BaSr$_{4}$O$_{5}$ (Cmc2$_{1}$), temperature: 300 by ML-DFT-r2SCAN → isotropic average of the lattice thermal conductivity tensor at 300 K without isotopic disorder (phonon Boltzmann equation, r2SCAN meta-GGA) 4.0 W/m-K
ErAl$_{3}$(BO$_{3}$)$_{4}$ (Cm), Er-on-Al antisite defect (Er$_{\mathrm{Al}}$) by ML-DFT-HSE06 (remark: further charges may be stable; 4f levels left out) → (+1/0) CTL above the VBM 0.96 eV
Mg14CdZnO16 (Pmmm), at 300 K by ML-DFT-r2SCAN → isotope-pure lattice thermal conductivity (LTC) 16.3 W/m-K
Si$_{0.86}$Ga$_{0.14}$O$_{x}$N$_{y}$ glass (N/(N+O) = 0.15) by ML-r²SCAN+rVV10 (remark: a learned potential made the glass) → energy of formation from the elements -2.51 eV atom⁻¹
GaN–Si$_{0.8}$La$_{0.2}$O$_{1.9}$ interface by ML-r²SCAN with hybrid band edges (remark: a learned potential made the glass; this method failed a lab check) → conduction band offset (barrier for electrons) 3.59 eV
Ge$_{0.40625}$Si$_{0.59375}$/Ge$_{0.375}$Si$_{0.625}$ heterostructure on a (110) Si$_{0.03}$Ge$_{0.97}$ substrate by ML-HSE06 + SOC (remark: this method failed a lab check) → valence band offset (Si$_{0.59375}$Ge$_{0.40625}$ relative to Si$_{0.625}$Ge$_{0.375}$) 0.02 eV
amorphous Sn79In13Ga8 oxide by ML-r²SCAN with HSE06's shift (remark: a learned potential made the glass; this method failed a lab check) → estimated Tauc gap 2.20 eV
CsKMg$_{2}$H$_{2}$F$_{4}$ (118) (I4/mmm) by ML-r²SCAN+rVV10 → E$_{surf}$ 0.58 J m-2